Crystal & Space group & Method & Remark & Lowest direct band-to-band transition energy minus band gap in DD-r2SCANH [eV] \\
\hline
As₄CaGa₄S & R3m, no. 160 & ML-DD-r²SCANH with spin-orbit coupling & - & 0.002 \\
CoErF₁₂Sb₂ & Ima2, no. 46 & ML-DD-r²SCANH with spin-orbit coupling & 4f levels left out & 0.021 \\
CoO₆V₂ & P1̄, no. 2 & ML-DD-r²SCANH with spin-orbit coupling & - & 0.057 \\
Ag₃CsHfTe₄ & P4̄3m, no. 215 & ML-DD-r²SCANH with spin-orbit coupling & - & 0.429 \\
Na2CaCl4 & Cmcm & ML-DD-r²SCANH with spin-orbit coupling & - & 0.030 \\
Al₄CdSSb₄ & R3m, no. 160 & ML-DD-r²SCANH with spin-orbit coupling & - & 0.015 \\
Ba₃GaLiS₁₁Zn₂Zr₂ & I4̄2m, no. 121 & ML-DD-r²SCANH with spin-orbit coupling & - & 0.016 \\
MgZn2Hg3Se3S3 & R3m & ML-DD-r²SCANH with spin-orbit coupling & - & 0.000 \\
KGaO2 & R-3m & ML-DD-r²SCANH with spin-orbit coupling & - & 0.224 \\
Cs₂F₆NaSc & Fm3̄m, no. 225 & ML-DD-r²SCANH with spin-orbit coupling & - & 0.002 \\
CdMg₂Te₃ & Cc, no. 9 & ML-DD-r²SCANH with spin-orbit coupling & - & 0.000 \\
F₄InY & P3m1, no. 156 & ML-DD-r²SCANH & - & 0.335 \\
Mg₂MoN₄Sr & Pmn2₁, no. 31 & ML-DD-r²SCANH & - & 0.126 \\
S₃Se₂Si₂Zn & P1, no. 1 & ML-DD-r²SCANH with spin-orbit coupling & - & 0.121 \\
Be₃S₂Se & P2₁/m, no. 11 & ML-DD-r²SCANH with spin-orbit coupling & - & 0.052 \\
Ag₇Bi₈Cl₄₀Cs₈Na & C2, no. 5 & ML-DD-r²SCANH with spin-orbit coupling & - & 0.020 \\